compound & symmetry & functional & result \\
\hline
BaLi4CaO8 & Pca21 & ML-HSE06 & predicted band gap 4.72 eV \\
SmPtSb$_2$ & P4/nmm & ML-r2SCAN+rVV10 & bare plasma frequency ω$_{pl}$ 4.35 eV \\